Estimates for ideal, clean interfaces

{"compound": "TaAs₂(20-1) [C2/m] on top of CaF₂(111) [Fm-3m]", "method": "surrogate r2SCAN+rVV10", "remark": "this method failed a lab check: work of separation", "work of separation (WoS) [J m⁻²]": 0.34}
{"compound": "Zr₅Te₄(110) [I4/m] on top of TaN(100) [Fm-3m]", "method": "surrogate r2SCAN+rVV10", "work of separation (WoS) [J m⁻²]": 1.31}
{"compound": "Sn(100) [I4₁/amd] on top of Pt₂Si(100) [I4/mmm]", "method": "surrogate r2SCAN+rVV10", "work of separation (WoS) [J m⁻²]": 1.96}
{"compound": "Pbam Ru5Si3(100) on P63/mmc Co(10-10)", "method": "surrogate r2SCAN+rVV10", "work of separation (WoS) [J m⁻²]": 4.49}